Estimates, from a fitted model

# ML-estimated fundamental gap [eV]; ML-estimated melting point [K]; ML-estimated compression modulus [GPa]; ML-estimated Debye temperature [kelvin]
AlBi0.8Sb0.2TeCl4 is 2.1 591 16 140
S0.6Se0.4 is 2.2 396 11 160
InCuAl3Se7 is 2.0 1349 45 240
TlKSe2 is 1.7 869 21 150
BiInS3 (Pnma) is 1.4 1113 44 220
CsK0.2Na1.8BO3 is 4.8 1086 48 320
TlAgS2 is 1.3 885 46 170
LiYbC is 1.1 1462 74 310